compound	space group	theory	formation energy per atom [eV per atom]
tetragonal PtRh2Cr	I-4m2, no. 119	ML-r2SCAN meta-GGA	-0.20
triclinic HfBaSe3	P-1, no. 2	ML-r2SCAN+rVV10	-1.87